melt-quenched amorphous 92.3Ta2O5–7.7HfO2 (mol%)
functional: ML-r²SCAN with HSE06's shift
remark: a learned potential made the glass; this method failed a lab check
estimated Tauc optical gap: 4.66 eV

Au4Cu5Ni (I4/mmm, No. 139)
functional: ML-r2SCAN
plasma frequency: 6.67 eV

Al5AuS8(100) slab (F-43m, No. 216), from the bulk band edges
functional: ML-r²SCAN+rVV10
ionization energy: 5.34 eV

melt-quenched amorphous Si85B15 (2.563 g/cc)
functional: ML-r²SCAN+rVV10
remark: a learned potential made the glass
Young's modulus (Y): 137 GPa